Estimates for ideal, clean interfaces

[ML-predicted r²SCAN+rVV10] Bi₂TeO₅(100) covered by CoAl(110) (remark: this method failed a lab check: work of separation): work of separation = 0.99 J/m²
[ML-predicted r²SCAN+rVV10] I41/amd ZrSiO4(100) on P63/m Si3N4(11-20): work of separation = 1.38 J/m²